Machine-learning estimates, not calculations

diamond-cubic Ge (space group Fd-3m), nearest-neighbour pair of Pd at a site normally held by Ge and Ga at a site normally held by Ge by ML-estimated HSE06 -> pair binding energy at total charge -1 0.26 eV